Q: What does ML-r2SCAN+rVV10 give for PdBi2/1L-InSe?
A: The energy per unit area to separate the interface into unrelaxed slabs is 0.3 J/m2.

Task: estimate the ML-r2SCAN+rVV10 result for Cu(111)/1L-SnS2.
Answer: energy per unit area to separate the interface into unrelaxed slabs 2.0 J/m2

Task: estimate the ML-r2SCAN+rVV10 result for Sn(101)/1L-BiOI.
Answer: energy per unit area to separate the interface into unrelaxed slabs 0.3 J/m2

Q: What does ML-r2SCAN+rVV10 give for Pt3Sn(111)/1L-phosphorene?
A: The energy per unit area to separate the interface into unrelaxed slabs is 2.1 J/m2.

Q: What does ML-r2SCAN+rVV10 give for Au(111)/1L-TiS3?
A: The energy per unit area to separate the interface into unrelaxed slabs is 0.6 J/m2.

Task: estimate the ML-r2SCAN+rVV10 result for Ni(100)/1L-phosphorene.
Answer: energy per unit area to separate the interface into unrelaxed slabs 4.2 J/m2

Task: estimate the ML-r2SCAN+rVV10 result for Pb(110)/1L-SnS.
Answer: energy per unit area to separate the interface into unrelaxed slabs 0.5 J/m2

Q: What does ML-r2SCAN+rVV10 give for Sn(101)/1L-ZrNCl?
A: The energy per unit area to separate the interface into unrelaxed slabs is 0.3 J/m2.

Task: estimate the ML-r2SCAN+rVV10 result for monolayer PdSe2 on Ir(111).
Answer: energy per unit area to separate the interface into unrelaxed slabs 2.7 J/m2

Q: What does ML-r2SCAN+rVV10 give for IrO2(110)/1L-SnO?
A: The energy per unit area to separate the interface into unrelaxed slabs is 2.1 J/m2.

Q: What does ML-r2SCAN+rVV10 give for Ni(111)/1L-GaTe?
A: The energy per unit area to separate the interface into unrelaxed slabs is 1.1 J/m2.

Task: estimate the ML-r2SCAN+rVV10 result for As(0001)/1L-SnS.
Answer: energy per unit area to separate the interface into unrelaxed slabs 0.3 J/m2

Task: estimate the ML-r2SCAN+rVV10 result for Sc(10-10)/1L-WS2.
Answer: energy per unit area to separate the interface into unrelaxed slabs 2.1 J/m2

Task: estimate the ML-r2SCAN+rVV10 result for monolayer SnO on HfTe2.
Answer: energy per unit area to separate the interface into unrelaxed slabs 0.2 J/m2

Task: estimate the ML-r2SCAN+rVV10 result for Ni(100)/1L-PdSe2.
Answer: energy per unit area to separate the interface into unrelaxed slabs 3.4 J/m2

Q: What does ML-r2SCAN+rVV10 give for TiS2/1L-SnS2?
A: The energy per unit area to separate the interface into unrelaxed slabs is 0.2 J/m2.

Task: estimate the ML-r2SCAN+rVV10 result for Zn(0001)/1L-PtSe2.
Answer: energy per unit area to separate the interface into unrelaxed slabs 0.6 J/m2

Task: estimate the ML-r2SCAN+rVV10 result for NbC(100)/1L-PdS2.
Answer: energy per unit area to separate the interface into unrelaxed slabs 1.0 J/m2

Task: estimate the ML-r2SCAN+rVV10 result for Mg(0001)/1L-BiOI.
Answer: energy per unit area to separate the interface into unrelaxed slabs 0.3 J/m2

Task: estimate the ML-r2SCAN+rVV10 result for Sn(101)/1L-PtS2.
Answer: energy per unit area to separate the interface into unrelaxed slabs 0.5 J/m2

Task: estimate the ML-r2SCAN+rVV10 result for NbS2/1L-BiOCl.
Answer: energy per unit area to separate the interface into unrelaxed slabs 0.2 J/m2

Task: estimate the ML-r2SCAN+rVV10 result for In(001)/1L-ZrS2.
Answer: energy per unit area to separate the interface into unrelaxed slabs 0.5 J/m2

Q: What does ML-r2SCAN+rVV10 give for Al(111)/1L-α-In2Se3 (tetrahedral In down)?
A: The energy per unit area to separate the interface into unrelaxed slabs is 0.3 J/m2.

Q: What does ML-r2SCAN+rVV10 give for monolayer WS2 on Mg(0001)?
A: The energy per unit area to separate the interface into unrelaxed slabs is 0.5 J/m2.

Q: What does ML-r2SCAN+rVV10 give for Ir(111)/1L-SnSe2?
A: The energy per unit area to separate the interface into unrelaxed slabs is 2.8 J/m2.

Q: What does ML-r2SCAN+rVV10 give for monolayer MoSSe (Se side down) on ZrSiS?
A: The energy per unit area to separate the interface into unrelaxed slabs is 0.3 J/m2.

Q: What does ML-r2SCAN+rVV10 give for TiN(100)/1L-SnS2?
A: The energy per unit area to separate the interface into unrelaxed slabs is 1.2 J/m2.

Q: What does ML-r2SCAN+rVV10 give for Ta2Se/1L-MoSSe (Se side down)?
A: The energy per unit area to separate the interface into unrelaxed slabs is 0.3 J/m2.

Q: What does ML-r2SCAN+rVV10 give for HfSiS/1L-MoSSe (S side down)?
A: The energy per unit area to separate the interface into unrelaxed slabs is 0.3 J/m2.

Q: What does ML-r2SCAN+rVV10 give for TiSe2/1L-ZrSe2?
A: The energy per unit area to separate the interface into unrelaxed slabs is 0.3 J/m2.

Q: What does ML-r2SCAN+rVV10 give for TiS2/1L-WSe2?
A: The energy per unit area to separate the interface into unrelaxed slabs is 0.3 J/m2.

Q: What does ML-r2SCAN+rVV10 give for Sb(0001)/1L-GaTe?
A: The energy per unit area to separate the interface into unrelaxed slabs is 0.2 J/m2.